Throughout this document, values are a machine-learned model's estimates of what the named functional would produce, not calculations or measurements. Some random noise has been added.

In the case of silicon containing the O interstitial and a single S atom replacing Si as nearest neighbours, the neutral binding energy (referenced to the two isolated neutral defects, positive if pairing is favoured) from ML-HSE06 is about 0.85 eV.
Note on a defect pair in silicon with interstitial Na next to Na occupying one Si site (remark: all defects neutral): defect-defect binding energy with ML-HSE06 is 2.1 eV.
The binding energy of the added interstitial obtained with ML-HSE06 for silicon containing a single Ni interstitial attached to a vacancy with one As on neighbouring lattice sites (remark: all defects neutral) is 3.6 eV.
The short answer is that the ML-HSE06 interstitial binding energy (relative to the existing neutral cluster and a distant neutral interstitial, positive if bound) for the complex formed when the Ru interstitial joins the vacancy-centred Zn2V cluster in Si (Fd-3m) is about 2.7 eV.
With the ML-HSE06 functional, the binding energy of the added interstitial for interstitial Ag trapped by a vacancy decorated with one P on adjacent substitutional sites in germanium (remark: all defects neutral) works out to 3.55 eV.
Going by ML-HSE06, the neutral-pair binding energy (positive when the pair is more stable than its separate neutral parts) for a defect pair in SiGe with Mn on the Ge sublattice next to the Sc_Ge substitutional defect should be about 1.0 eV.
The ML-HSE06 prediction for the neutral-pair binding energy of Pt occupying one Si site and Be substituting for Si in adjacent positions in the silicon lattice is 0.7 eV.
The ML-HSE06 pair dissociation energy (energy needed to split the neutral pair into isolated neutral defects) for Cl on the Si sublattice as a nearest neighbour of Cd substituting for Si in silicon is about 2.5 eV.
The entry for Cr at an interstitial site in the first coordination shell of P substituting for Ge in SiGe records the ML-HSE06 neutral-pair binding energy (positive when the pair is more stable than its separate neutral parts) as 0.49 eV.
The entry for an extra W atom between lattice sites adjacent to Fe occupying one Si site in Si (Fd-3m) (remark: all defects neutral) records the ML-HSE06 defect-pair binding energy as about 2.20 eV.
For a system consisting of an extra Hf atom between lattice sites next to the S-on-Ge substitution in Ge (remark: all defects neutral), the ML-HSE06 defect-pair binding energy is 2.2 eV.
ML-HSE06 incremental binding energy (separate cluster and interstitial minus the combined complex, all neutral) for the vacancy-centred C2V cluster in Si after capturing interstitial Zr: 5.1 eV.
At the ML-HSE06 level, the pair binding energy (energy of the isolated neutral defects minus that of the neutral pair) for the Ba-on-Si substitution directly beside the Zr-on-Si substitution in SiGe, ordered as zinc blende (the real alloy is random) is about 1.6 eV.
Going by ML-HSE06, the defect-defect binding energy for the Hf interstitial adjacent to one Ti atom in an interstitial position in Si (Fd-3m) (remark: all defects neutral) should be 0.99 eV.
ML-HSE06 binding energy (separated minus paired, all defects neutral) for SiGe, ordered as zinc blende (the real alloy is random) with the Pt interstitial sitting right next to a single Bi atom replacing Ge: 0.4 eV.
What does ML-HSE06 give for the neutral complex binding energy of interstitial Na as a nearest neighbour of the Cd-on-Ge substitution in Ge (Fd-3m)? 1.4 eV.
We consider substitutional H on the Ge site in the first coordination shell of Te substituting for Ge in germanium (remark: all defects neutral), for which the ML-HSE06 pair binding energy is about 2.1 eV.
